Surrogate-model predictions

{"compound": "rhombohedral perovskite lanthanum aluminate", "system": "Mg-on-Al substitution neighboring an In-on-Al substitution", "method": "surrogate HSE06", "pairing energy (In_Al[0] + Mg_Al[1-] → (In_Al–Mg_Al)[1-], > 0 is attractive) [eV]": 0.02}
{"compound": "alpha-alumina", "system": "Si-on-O substitution neighboring a Mo-on-Al substitution", "method": "ML-HSE06", "pairing energy (Mo_Al[1+] + Si_O[0] → (Mo_Al–Si_O)[1+], > 0 is attractive) [eV]": 2.01}
{"compound": "beta-silicon nitride", "system": "Zr-on-Si substitution neighboring a C-on-N substitution", "method": "estimated HSE06", "pairing energy (C_N[1+] + Zr_Si[0] → (C_N–Zr_Si)[1+], > 0 is attractive) [eV]": -0.3}
{"compound": "monoclinic gallium oxide", "system": "Ni at an interstitial site neighboring a Be-on-Ga substitution", "method": "surrogate HSE06", "pairing energy (E_F at midgap, > 0 is attractive) [eV]": 1.75}
{"compound": "wurtzite zinc oxide", "space_group": "P6₃mc, hexagonal", "system": "Li at an interstitial site neighboring a Ga-on-Zn substitution", "method": "estimated HSE06", "pairing energy (neutral pair from neutral constituents, > 0 is attractive) [eV]": -0.56}
{"compound": "monoclinic ZrO2", "space_group": "P21/c", "system": "Se on O's site next to Sn on Zr's site", "method": "ML-estimated HSE06", "pairing energy (Se_O[0] + Sn_Zr[2-] → (Se_O–Sn_Zr)[2-], > 0 is attractive) [eV]": 0.45}
{"compound": "diamond cubic silicon", "space_group": "Fd3̄m, cubic", "system": "Li at an interstitial site neighboring a Se substitutional", "method": "ML-estimated HSE06", "pairing energy (neutral pair from neutral constituents, > 0 is attractive) [eV]": 0.54}
{"compound": "baddeleyite-type hafnium oxide", "system": "Sr-on-Hf substitution neighboring a Mn-on-Hf substitution", "method": "surrogate HSE06", "pairing energy (Mn_Hf[0] + Sr_Hf[0] → (Mn_Hf–Sr_Hf)[0], > 0 is attractive) [eV]": 1.06}
{"compound": "3C-silicon carbide", "system": "Zn-on-Si substitution neighboring a Sc-on-C substitution", "method": "ML-estimated HSE06", "pairing energy (E_F at the CBM, > 0 is attractive) [eV]": 0.43}
{"compound": "wurtzite GaN", "space_group": "P63mc", "system": "C on N's site next to interstitial N", "method": "ML-estimated HSE06", "pairing energy (C_N[1-] + Nᵢ[1+] → (C_N–Nᵢ)[0], > 0 is attractive) [eV]": 1.38}
{"compound": "wurtzite aluminum nitride", "space_group": "P6₃mc, hexagonal", "system": "C at an interstitial site neighboring a Ca-on-Al substitution", "method": "ML-predicted HSE06", "pairing energy (E_F at the VBM, > 0 is attractive) [eV]": 1.87}
{"compound": "zircon-type hafnium silicate", "system": "Ta-on-Hf substitution neighboring a Ga-on-O substitution", "method": "estimated HSE06", "pairing energy (Ga_O[1-] + Ta_Hf[1+] → (Ga_O–Ta_Hf)[0], > 0 is attractive) [eV]": 1.57}